Re2P deposited on SiGe(001) by ML-r²SCAN → interface energy 1.35 J/m2
(310) tetragonal Ag2TeO3 surface (P4/m), from the bulk band edges by ML-HSE06 → E_vac − E_VBM 6.21 eV
amorphous Al2O3-SiO2-CaO-B2O3 (molar ratio 34.5:40:22.1:3.4) by ML-r²SCAN (remark: a learned potential made the glass) → low-frequency dielectric constant 7.18
cubic VFeCoAl (F-43m) by ML-r²SCAN → plasma frequency ωp 3.25 eV
cubic Mo7CaVO8 (F-43m) by ML-r2SCAN+U (remark: without LO-TO splitting) → highest Γ-point phonon frequency 660 cm^-1
Ca3La2Cr2Ti3O15 (Cmmm) by ML-r2SCAN+U → hole effective mass 6.8 m0
monoclinic Si5S6 (C2/c) by ML-r²SCAN → bulk modulus B 15.1 GPa
orthorhombic ordered Sb2Te0.5S2.5 (Pmc21), v_S by ML-DD-RSH-CAM (remark: further charges may be stable) → E(1+/0) - E_VBM 1.01 eV
hexagonal LiBaAs (P-6m2), O_As by ML-HSE06 (remark: further charges may be stable) → E(1+/0) - E_VBM 1.14 eV
rhombohedral CaAl8NiAg5 (R-3m) by ML-r²SCAN → plasma frequency ωp 4.62 eV
β-In0.5Ga1.5O3/β-Al0.5In0.5GaO3 heterojunction, pseudomorphic on β-Ga2O3(001) by an ML model of a dielectric-dependent hybrid with spin–orbit coupling (remark: this method failed a lab check) → valence band step from β-Al0.5In0.5GaO3 to β-In0.5Ga1.5O3 -0.10 eV
amorphous Ge44As33Sb15Te8 by ML-r2SCAN+D3 (remark: a learned potential made the glass) → formation energy per atom (ΔEf) 0.03 eV atom⁻¹
film of copper(001) on cubic perovskite-type potassium magnesium fluoride (110) by ML-r2SCAN+rVV10 with HSE06 band edges → n-type Schottky barrier 3.31 eV
(101) tetragonal BeCN2 surface (I-4m2), from the bulk band edges by ML-HSE06 → E_vac − E_VBM 7.10 eV
tetragonal La2Ir4GeAs3 (P-4m2) by ML-r²SCAN → bulk modulus B 166 GPa
orthorhombic LaCu2Sb2 (Cmcm) by ML-r²SCAN → bulk resistivity at room temperature 24.3 μΩ cm
film of calcium(111) on Si-terminated FeSi-type cobalt monosilicide (111) by ML-r2SCAN+rVV10 (remark: this method failed a lab check) → interface separation energy 2.66 J/m2
hexagonal beryllium(0001) on a tetragonal zinc tin arsenide (100) substrate by ML-r2SCAN+rVV10 (remark: this method failed a lab check) → work of separation per unit area 1.18 J/m2
amorphous Zr0.37La0.34Al0.29O1.31N0.25 by ML-r2SCAN+rVV10 (remark: a learned potential made the glass) → density 5.25 g/cm³
(101) tetragonal K5(PO4)Te surface (P4/nmm), from the bulk band edges by ML-HSE06 → E_vac − E_VBM 3.59 eV
Mo(110) on Ta-ended TaB2(0001) (aluminium diboride structure) by ML-r2SCAN+rVV10 (remark: this method failed a lab check) → interface separation energy 5.82 J/m2
orthorhombic CsLa2CuSeS3 (Cmcm) by ML-HSE06 → predicted band gap 2.15 eV
amorphous Si66Mg34 oxynitride with 20% N by ML-r²SCAN (remark: a learned potential made the glass) → formation energy per atom (ΔEf) -2.50 eV atom⁻¹
Pm-3m CoAl(110) on Fm-3m LiH(100) by ML-r2SCAN+rVV10 (remark: this method failed a lab check) → work of separation per unit area 1.05 J/m2